According to an ML model of the study of adsorption in HSE06 (starting from r²SCAN+rVV10's structures), the orthorhombic SnAg2Te2S (100) surface (Cmc2_1, no. 36) has an adsorption energy of H by HSE06 of 0.74 eV.
At the ML model of the study of adsorption in HSE06 (starting from r²SCAN's structures) level, the tetragonal In2Pd9La (102) surface (P4/mmm, no. 123) shows an adsorption energy of H by HSE06 of -0.80 eV.
At the ML model of the study of adsorption in HSE06+D4 (starting from r²SCAN+rVV10's structures) level, the cubic ordered AlAs0.75P0.25 (110) surface (P-43m, no. 215) shows an adsorption energy of O by HSE06+D4 of 0.18 eV.
According to an ML model of the study of adsorption in HSE06+D4 (starting from r²SCAN's structures), the tetragonal BeSiAs2 (110) surface (I-42d, no. 122) has an adsorption energy of H by HSE06+D4 of -0.35 eV.
At the ML-RPBE level, the hexagonal CuAl5Sb3 (10-10) surface (P6_3/mcm, no. 193) shows an adsorption energy of H by RPBE of -0.19 eV.
According to an ML model of the study of adsorption in HSE06+D4 (starting from r²SCAN+rVV10's structures), the cubic CaSc2Se4 (111) surface (Fd-3m, no. 227) has an adsorption energy of O by HSE06+D4 of 0.35 eV.
According to an ML model of the study of adsorption in HSE06 (starting from r²SCAN's structures), the cubic CsPO3 (100) surface (P2_13, no. 198) has an adsorption energy of NH3 by HSE06 of -0.80 eV.
At the ML model of the study of adsorption in HSE06 (starting from r²SCAN's structures) level, the tetragonal Mo2NdTlO8 (100) surface (P4/nnc, no. 126) shows an adsorption energy of H by HSE06 of 0.62 eV.
According to ML-RPBE, the (100) surface of Sc13In2 (P-1) has an adsorption energy of N by RPBE of -3.42 eV.
At the ML model of the study of adsorption in HSE06 (starting from r²SCAN's structures) level, the cubic GeO (100) surface (Pm-3m, no. 221) shows an adsorption energy of HCOO by HSE06 of -0.61 eV.
At the ML-r²SCAN level, the trigonal InNiBaO4 (0001) surface (P3, no. 143) shows an adsorption energy of OH by r2SCAN of 0.77 eV.
At the ML-RPBE level, the tetragonal SnCdAs2 (312) surface (I-42d, no. 122) shows an adsorption energy of O by RPBE of 1.01 eV.
According to an ML model of the study of adsorption in HSE06+D4 (starting from r²SCAN's structures), the (010) surface of Co4N (Cmce) has an adsorption energy of H by HSE06+D4 of -0.71 eV.
At the ML-RPBE level, the orthorhombic Rh2NiTi2 (110) surface (Cmc2_1, no. 36) shows an adsorption energy of N by RPBE of -1.15 eV.
At the ML model of the study of adsorption in HSE06 (starting from r²SCAN's structures) level, the monoclinic Ag7Ga8Al21Tm14Yb3 (011) surface (Pm, no. 6) shows an adsorption energy of OH by HSE06 of -2.10 eV.
At the ML-RPBE level, the (11-20) surface of Al2In3Ga10Rh15 (P3m1) shows an adsorption energy of O by RPBE of 0.30 eV.